Estimates for ideal, clean interfaces

Within ML-estimated r2SCAN+rVV10, I41md NbP(001) on Cmcm BaZnOS(010) (remark: this method failed a lab check: work of separation) is found to have a W_sep of 1.42 J/m2. P-3c1 Mg4Ta2O9(0001) on P63/mmc Li3As(10-10) was studied in ML-estimated r2SCAN+rVV10, where its W_sep equals 1.11 J/m2.